Surrogate-model predictions

MgH₂ (100) covered by GdNbO₄ (010) by estimated r2SCAN+rVV10 => W_sep 0.94 J/m2
IrF₃ (10-14) covered by KF (100) by estimated r2SCAN+rVV10 => W_sep 1.39 J/m2
Ag (111)/Y₂SiO₅ (−111) stack by estimated r2SCAN+rVV10 (remark: this method failed a lab check: a work of adhesion's change between two substrates) => W_sep 0.8 J/m2
SrTl (111) covered by Mo (110) by estimated r2SCAN+rVV10 => W_sep 2.22 J/m2
P6/mmm VB2(10-12) on Im-3m W(110) by estimated r2SCAN+rVV10 => W_sep 5.02 J/m2
YGe (111) covered by V (110) by estimated r2SCAN+rVV10 => W_sep 3.02 J/m2
V₂C (110) covered by LuRh₂ (110) by estimated r2SCAN+rVV10 => W_sep 5.59 J/m2
ZrGe (010) covered by AlTi₄N₃ (0001) by estimated r2SCAN+rVV10 => W_sep 3.74 J/m2
BaS₃ (001) covered by NbC (100) by estimated r2SCAN+rVV10 (remark: this method failed a lab check: work of separation) => W_sep 0.73 J/m2
Pm-3m HoRh(100) on F-43m ZnSe(110) by estimated r2SCAN+rVV10 (remark: this method failed a lab check: work of separation) => W_sep 2.08 J/m2
LiBr (100) covered by RbSmSe₂ (10-11) by estimated r2SCAN+rVV10 => W_sep 0.22 J/m2
I4/mmm Ca4Bi2O(001) on Pm-3m Na3OCl(100) by estimated r2SCAN+rVV10 => W_sep 0.88 J/m2
KAuO₂ (001) covered by NdGa₂ (0001) by estimated r2SCAN+rVV10 (remark: this method failed a lab check: work of separation) => W_sep 0.5 J/m2
TiGe₂ (010) covered by Ti₂C (111) by estimated r2SCAN+rVV10 => W_sep 4.12 J/m2
Na (110)/tetragonal zirconia-type ZrO₂ (001) stack by estimated r2SCAN+rVV10 (remark: this method failed a lab check: a work of adhesion's change between two substrates) => W_sep 0.75 J/m2
Nb₂Se₃ (10-1) covered by Hf₅Al₃N (10-10) by estimated r2SCAN+rVV10 => W_sep 1.45 J/m2
Ni₂In₃ (01-11) covered by LaTe (100) by estimated r2SCAN+rVV10 => W_sep 1.25 J/m2
IrF₃ (10-14) covered by Au (110) by estimated r2SCAN+rVV10 (remark: this method failed a lab check: work of separation) => W_sep 2.04 J/m2
P63/mmc Ti(0001) on Pm-3m Ni3Si(111) by estimated r2SCAN+rVV10 => W_sep 5.16 J/m2
Fe (100) covered by ErSb (100) by estimated r2SCAN+rVV10 => W_sep 2.14 J/m2
Fd-3m ZrMo2(111) on I-42d CuGaS2(103) by estimated r2SCAN+rVV10 (remark: this method failed a lab check: work of separation) => W_sep 3.38 J/m2
R-3m As(0001) on P63/mmc Ti2GaC(0001) by estimated r2SCAN+rVV10 => W_sep 2.82 J/m2
SrPd₅ (10-10) covered by FeB (001) by estimated r2SCAN+rVV10 => W_sep 3.78 J/m2
WC (10-10) covered by YPd₃ (100) by estimated r2SCAN+rVV10 => W_sep 4 J/m2